# Machine-learning estimates for real and hypothetical materials (not calculations)

ML-r2SCAN+rVV10 run on BeSc2Se4 in Fd-3m, (110) surface, from the bulk band edges finished: ionization potential (IP) = 5.9 eV
ML-hybrid DFT (HSE06) run on H12C12NCl3O2 in P1, (110) surface, from the bulk band edges finished: ionization potential (IP) = 6.3 eV
ML-hybrid DFT (HSE06) run on AgPdIrF6 in P42nm, (100) surface, from the bulk band edges finished: ionization potential (IP) = 7.4 eV
ML-hybrid DFT (HSE06) run on LuFO2 in R-3m, (11-20) surface, from the bulk band edges finished: ionization potential (IP) = 6.3 eV
ML-DFT (r2SCAN) run on CaZn2N2 in P-3m1, (10-12) surface, from the bulk band edges finished: ionization potential (IP) = 3.5 eV
ML-DFT (r2SCAN) run on Ce3Zr5O16 in C222, (010) surface, from the bulk band edges finished: ionization potential (IP) = 7.2 eV
ML-hybrid DFT (HSE06) run on Cs2P3 in Fmmm, (110) surface, from the bulk band edges finished: ionization potential (IP) = 2.8 eV
ML-hybrid DFT (HSE06) run on WMoTe2Se2 in P-6m2, (11-20) surface, from the bulk band edges finished: ionization potential (IP) = 5.1 eV